Predictions of a model fitted to DFT for possibly hypothetical materials (not first-principles results)

BiInS3 in Pnma, (001) surface plane, from the bulk band edges | ML-DFT-r2SCAN | ionization potential (IP) 6.3 eV